Within ML-r2SCAN+U, RbTlCoNbO6 in P1 is found to have an elastic constant C11 of 151 GPa.
Within ML-r2SCAN, La3CoN in Pm-3m is found to have an elastic constant C11 of 125 GPa.